# Estimates from a network trained on simulations for known or invented materials (not calculations)

Ge2Sb2Se5 (P-3m1), (0001) surface
functional: ML-RPBE
ΔE_O (RPBE): 2.1 eV

orthorhombic yttrium lanthanum oxide YLaO3 (121) (Pnma)
functional: an ML model of the study of adsorption in HSE06+D4 (starting from r2SCAN's structures)
H adsorption energy (HSE06+D4): 0.4 eV

hexagonal yttrium phosphide YP2 (10-11) (P6/mmm)
functional: an ML model of the study of adsorption in HSE06 (starting from r2SCAN+rVV10's structures)
ΔE_ads(H2O) at the HSE06 level: -0.7 eV

monoclinic iron germanide Fe3Ge4 (401) (C2/m)
functional: ML-RPBE
ΔE_N (RPBE): 0.4 eV

orthorhombic calcium silver arsenide CaAgAs2 (011) (Pnma)
functional: ML-RPBE
adsorption energy of CH3 calculated with the RPBE functional: 0.8 eV

hexagonal boron subarsenide (10-12) (P6_3/m)
functional: ML-RPBE
adsorption energy of CH3 calculated with the RPBE functional: 0.0 eV

URh2Pd3 (Cmmm), (110) surface
functional: ML-BEEF-vdW, on RPBE's structures
energy of adsorption E_ad of oxygen at the BEEF-vdW level: -0.8 eV

HgPt2Sn (Fm-3m), (110) surface
functional: ML-RPBE
adsorption energy of CO calculated with the RPBE functional: -0.8 eV

rhombohedral calcium nickel hafnium oxide CaNiHf2O6 (11-20) (R-3)
functional: an ML model of the study of adsorption in HSE06 (starting from r2SCAN+rVV10's structures)
ΔE_ads(CO) at the HSE06 level: -0.7 eV

tetragonal MgGe2Bi2 (103) (I4_1/amd)
functional: ML-RPBE
adsorption energy of CO calculated with the RPBE functional: -0.3 eV

trigonal magnesium hafnium niobium nitride Mg2Hf5NbN8 (10-10) (P-3m1)
functional: ML-RPBE
adsorption energy of CO calculated with the RPBE functional: -1.4 eV

hexagonal lithium silver carbide LiAgC2 (0001) (P-6m2)
functional: ML-RPBE
ΔE_C (RPBE): 4.5 eV